compound  symmetry  case  theory  remark  result
CaAl₂Se₄  Cccm, no. 66  -  ML-r2SCAN meta-GGA  -  ε_s 11
NaCuP  Pca2₁, no. 29  -  ML-r²SCAN0  without LO-TO splitting  highest Γ-point phonon frequency 389 1/cm
Cs₇V₈SeS₇Br₂₉  C2, no. 5  -  ML-r²SCAN+rVV10  -  average electron effective mass 17 m0
Y₂NiCa  P4/mmm, no. 123  -  ML-r2SCAN meta-GGA  -  E_f -0.1 eV/atom
amorphous Sb29Ge10As41Te20  -  -  ML-r²SCAN+rVV10  a learned potential made the glass  ΔE_f 0.1 eV/atom
KBiTi₂O₆  Pma2, no. 28  -  ML-HSE06 hybrid DFT  -  E_f -2.5 eV/atom
Ge₄Mo₃N₉  R3m, no. 160  -  an ML model of the bands' velocities (r²SCAN, with PBEsol's spin-orbit correction)  -  unscreened plasma frequency ω_p from the r²SCAN functional 1.8 eV
amorphous Al69Hf31 oxynitride with 50% N  -  -  ML-r²SCAN+rVV10  a learned potential made the glass  modulus of elasticity 178 GPa
Sc3Ru2Cu  Cmmm  -  ML-r2SCAN meta-GGA  -  E_f -0.5 eV/atom
LaCuO2  R-3m  F on O's site  ML-r²SCAN with HSE06 band edges  further charges may be stable  trap level E_t − E_v (0/1-) 2.8 eV
bilayer Na2Sn(OH)6  -  -  ML-r²SCAN+rVV10  this method failed a lab check  work of adhesion (W_ad) 0.43 J m⁻²
interface between crystalline Ni₃Pt and a-ZrO₂  -  -  ML-r2SCAN meta-GGA  a learned potential made the glass; this method failed a lab check  eWF 4.7 eV
niobium arsenide (101) on a tin disulfide (0001) substrate  -  -  ML-r²SCAN+rVV10  this method failed a lab check  ideal work of separation (W_sep) 1.6 J m⁻²
Ta₃InC  Pm-3m, no. 221  In_Ta + Ta_In antisite pair, charge: 0  ML-r2SCAN meta-GGA  -  energy required to interchange two atoms on nearby lattice sites 2.8 eV
hafnium disilicide on a gallium nitride (000-1) substrate  -  -  ML-r²SCAN with HSE06 band edges  this method failed a lab check  Φ_Bn 0.9 eV
SnCuBi  F-43m  (110) surface  an ML model of the study of adsorption in HSE06 (starting from r²SCAN's structures)  -  CO adsorption energy (HSE06) -0.5 eV